Wherever a method is named below, the value is a machine-learned estimate of what it would give, not a calculation or measurement. Some random noise has been added.

Evaluating the interfacial segregation energy (energy at the preferred interface site, taking the semiconductor interior as zero) for a single S atom replacing Si at the plane of contact between Sr5Ge3 and Si(110) (remark: an idealized interface) with ML-r2SCAN gives -4.2 eV.
The table lists the ML-r2SCAN interfacial segregation energy (energy at the preferred interface site, taking the semiconductor interior as zero) for the F interstitial located at the Si(001)/AuAl2 boundary (remark: an idealized interface) as -1.9 eV.
The table lists the ML-r2SCAN segregation energy per dopant atom for an extra Li atom between lattice sites sitting between the Mo3Ge (A15) film and the Ge(110) surface (remark: an idealized interface) as -1.02 eV.
The ML-r2SCAN number for the minimum segregation energy (interface minus semiconductor interior, at the most favourable site) of Al substituting for Si at the interface that Si(001) forms with amorphous Si0.7Ge0.3O2 (remark: an idealized interface; a learned potential made the glass) is -2.2 eV.
